Estimated by a model fitted to DFT

crystal  functional  remark  result
I4/mmm TiGa3(001) on Cmcm Pd3S(110)  ML-r²SCAN+rVV10  -  ideal work of separation (W_sep) 3.14 J/m²
P42/mnm TiO2(101) on Cmce KO(111)  ML-r²SCAN+rVV10  -  ideal work of separation (W_sep) 0.47 J/m²
orthorhombic NiSi(001)/fcc Cu(111)  ML-r²SCAN+rVV10  -  ideal work of separation (W_sep) 3.1 J/m²
P63/mmc InGaO3(0001) on R3m MoS2(0001)  ML-r²SCAN+rVV10  -  ideal work of separation (W_sep) 0.31 J/m²
Pm-3n Mo3Si(111) on P63/mmc NiSb(0001)  ML-r²SCAN+rVV10  -  ideal work of separation (W_sep) 4.78 J/m²
cubic LuRh2(110)/bcc W(110)  ML-r²SCAN+rVV10  -  ideal work of separation (W_sep) 4.83 J/m²
Fd-3m LaRu2(110) on P63/mmc Mg(0001)  ML-r²SCAN+rVV10  -  ideal work of separation (W_sep) 2.38 J/m²
cubic FeNi3(100)/tetragonal HgI2(001)  ML-r²SCAN+rVV10  this method failed a lab check: work of separation  ideal work of separation (W_sep) 1.52 J/m²
rutile RuO2(110)/monoclinic InTaO4(11-1)  ML-r²SCAN+rVV10  this method failed a lab check: work of separation  ideal work of separation (W_sep) 0.79 J/m²
Li(110) on rutile-structured SiO2(100)  ML-r²SCAN+rVV10  this method failed a lab check: a work of adhesion's change between two substrates  separation work 1.06 J/m²
hexagonal TaS2(0001)/bcc Li(110)  ML-r²SCAN+rVV10  -  ideal work of separation (W_sep) 2.6 J/m²
La(111) on Sr-ended SrMoO3(001)  ML-r²SCAN+rVV10  this method has passed no lab check, and failed one on pairs that react  separation work 1.46 J/m²
orthorhombic SrBi2Ta2O9(100)/orthorhombic Pb2OClF(010)  ML-r²SCAN+rVV10  -  ideal work of separation (W_sep) 0.8 J/m²
orthorhombic Cu2SnTe3(121)/tetragonal Ta5Si3(110)  ML-r²SCAN+rVV10  -  ideal work of separation (W_sep) 2.75 J/m²
orthorhombic Bi2GeO5(100)/orthorhombic Rh2O3(100)  ML-r²SCAN+rVV10  -  ideal work of separation (W_sep) 2.01 J/m²
cubic VH2(111)/cubic HfB12(110)  ML-r²SCAN+rVV10  -  ideal work of separation (W_sep) 3.2 J/m²
Fm-3m La(111) on I4/mmm WSi2(001)  ML-r²SCAN+rVV10  -  ideal work of separation (W_sep) 3.5 J/m²
tetragonal CuBSe2(110)/orthorhombic SrSi6N8(100)  ML-r²SCAN+rVV10  -  ideal work of separation (W_sep) 0.68 J/m²
B2 HoRh(111)/cubic InSb(111)B  ML-r²SCAN+rVV10  this method failed a lab check: work of separation  ideal work of separation (W_sep) 2.68 J/m²
η′-Cu6Sn5(001)/cubic TbHg(100)  ML-r²SCAN+rVV10  -  ideal work of separation (W_sep) 2.71 J/m²
tetragonal Zr2Si(001)/tetragonal InBi(001)  ML-r²SCAN+rVV10  -  ideal work of separation (W_sep) 2.41 J/m²
cubic PtAl(111)/cubic Rb2Te(111)  ML-r²SCAN+rVV10  this method failed a lab check: work of separation  ideal work of separation (W_sep) 0.69 J/m²
L10 MnPt(001)/P-AuBr(001)  ML-r²SCAN+rVV10  this method failed a lab check: work of separation  ideal work of separation (W_sep) 1.11 J/m²
Pnma SrRuO3(010) on I4/mmm In(001)  ML-r²SCAN+rVV10  -  ideal work of separation (W_sep) 1.43 J/m²
C15 ScNi2(111)/cubic InAs(111)A  ML-r²SCAN+rVV10  this method failed a lab check: work of separation  ideal work of separation (W_sep) 2.44 J/m²
fcc Ag(110)/D03 Fe3Al(100)  ML-r²SCAN+rVV10  -  ideal work of separation (W_sep) 2.65 J/m²
hexagonal Mg(0001)/cubic CdTe(100)  ML-r²SCAN+rVV10  this method failed a lab check: work of separation  ideal work of separation (W_sep) 0.56 J/m²
fcc Ni(100)/orthorhombic Nb2C(100)  ML-r²SCAN+rVV10  -  ideal work of separation (W_sep) 3.79 J/m²
cubic CoAl(100)/tetragonal AgAlSe2(110)  ML-r²SCAN+rVV10  this method failed a lab check: work of separation  ideal work of separation (W_sep) 2.98 J/m²
Ti(0001) on LiCl(001) (rock salt structure)  ML-r²SCAN+rVV10  this method failed a lab check: a work of adhesion's change between two substrates  separation work 0.57 J/m²
Pm-3m ZrIr3(110) on Fm-3m HoS(100)  ML-r²SCAN+rVV10  -  ideal work of separation (W_sep) 3.11 J/m²
antiperovskite Ti3AlN(110)/rhombohedral CuFeO2(01-12)  ML-r²SCAN+rVV10  this method failed a lab check: work of separation  ideal work of separation (W_sep) 3.02 J/m²